Estimates, from a fitted model

ML-estimated modulus of compression [GPa]:
LiPrGeO4 116
Mn<sub>2</sub>Cr<sub>2</sub>O<sub>7</sub> 84
CaFe<sub>4</sub>P<sub>12</sub> 148
SrTi4Cd3O12 186
CuTlO<sub>3</sub> 93
CoSn<sub>3</sub>SbAs<sub>2</sub> 69
ErSi<sub>2</sub>Ir 160
LiCa<sub>2</sub>ClC<sub>3</sub> 48.6